Estimated by a model fitted to DFT

Task: estimate the ML-predicted r²SCAN+rVV10 result for SiO₂(001) (I4̄2d) on HoN(100).
Answer: work of separation 2.81 J m-2

Task: estimate the ML-predicted r²SCAN+rVV10 result for PtSn(101̄0) on ZnGeP₂(100) (remark: this method failed a lab check: work of separation).
Answer: work of separation 1.49 J m-2

Task: estimate the ML-predicted r²SCAN+rVV10 result for AlTi₄N₃(0001) on Ba₂MgWO₆(111) (remark: this method failed a lab check: work of separation).
Answer: work of separation 1.88 J m-2

Q: What does ML-predicted r²SCAN+rVV10 give for BaHI(001) on OsSb₂(101)?
A: The work of separation is 0.51 J m-2.

Q: What does ML-predicted r²SCAN+rVV10 give for Fm-3m Co(111) on P63/m Sr3GaN3(0001) (remark: this method failed a lab check: work of separation)?
A: The work of separation is 2.31 J m-2.

Q: What does ML-predicted r²SCAN+rVV10 give for Al(111) on KNdS₂(101̄4) (remark: this method failed a lab check: work of separation)?
A: The work of separation is 0.62 J m-2.

Q: What does ML-predicted r²SCAN+rVV10 give for Sb(0001) on CaTe(100) (remark: this method failed a lab check: work of separation)?
A: The work of separation is 0.28 J m-2.

Q: What does ML-predicted r²SCAN+rVV10 give for ZrGe₂(010) on ZrS(001)?
A: The work of separation is 1.51 J m-2.

Q: What does ML-predicted r²SCAN+rVV10 give for CaMgC₂O₆(101̄1) on CaCN₂(011̄2)?
A: The work of separation is 0.61 J m-2.

Task: estimate the ML-predicted r²SCAN+rVV10 result for Nb₃S₄(101̄0) on RhSi(110).
Answer: work of separation 1.78 J m-2

Q: What does ML-predicted r²SCAN+rVV10 give for Si₂CN₄(100) on LuPO₄(100)?
A: The work of separation is 0.74 J m-2.

Task: estimate the ML-predicted r²SCAN+rVV10 result for ScPt(111) on Li₂O(111) (remark: this method failed a lab check: work of separation).
Answer: work of separation 1.14 J m-2